# Values estimated by a neural network for real and hypothetical materials

Calculations on Ba4Mg in I4/mmm with ML-r2SCAN meta-GGA yield a ρ(300 K) of 75 μΩ-cm. Calculations on Ba3Co4Ge9Ir in P63mc with ML-PBEsol with spin–orbit coupling yield a ρ(300 K) of 86 μΩ-cm. With ML-r2SCAN meta-GGA, we obtain for DySb in Fm-3m a ρ(300 K) of 22.0 μΩ-cm. Calculations on HgIn2Te4 in R-3m with ML-GGA-PBEsol yield a ρ(300 K) of 80 μΩ-cm. With ML-GGA-PBEsol, we obtain for AlHg6La4P6 in P2 a ρ(300 K) of 78 μΩ-cm. Calculations on Ta2NbW3Mo6 in Immm with ML-GGA-PBEsol yield a ρ(300 K) of 4.9 μΩ-cm. Calculations on Ag3AuCa2P6 in Imma with ML-GGA-PBEsol yield a ρ(300 K) of 52 μΩ-cm. With ML-r2SCAN meta-GGA, we obtain for CTe2V2 in P-3m1 a ρ(300 K) of 70 μΩ-cm. With ML-r2SCAN meta-GGA, we obtain for BeGa3KPd5 in Cmmm a ρ(300 K) of 18.6 μΩ-cm. Calculations on Ac3S4 in R-3m with ML-PBEsol with spin–orbit coupling yield a ρ(300 K) of 87 μΩ-cm. With ML-r2SCAN meta-GGA, we obtain for AlSrTl in C2/m a ρ(300 K) of 45.2 μΩ-cm. With ML-GGA-PBEsol, we obtain for AlPt5 in P-62m a ρ(300 K) of 29.9 μΩ-cm. Calculations on La4As3 in I-43d with ML-PBEsol with spin–orbit coupling yield a ρ(300 K) of 194 μΩ-cm. Calculations on Cr3O in R-3m with ML-r2SCAN meta-GGA yield a ρ(300 K) of 54 μΩ-cm. Calculations on Co9Rh4Zr13 in Cmcm with ML-PBEsol with spin–orbit coupling yield a ρ(300 K) of 66 μΩ-cm. With ML-r2SCAN meta-GGA, we obtain for B4ScTi in P6/mmm a ρ(300 K) of 7.4 μΩ-cm.